Machine-learning estimates, not calculations

formula	system	method	remark	result
zinc-blende BAs	interstitial Pd atoms with charge +2	ML-r2SCAN	-	kinetic barrier to long-range diffusion 1.61 eV
crystalline InGaZnO4, with Ga and Zn ordered in rows	Sr on Ga's site next to W on In's site	ML-estimated HSE06	shallow levels aren't counted	+2/+1 ionization level above the VBM 2.36 eV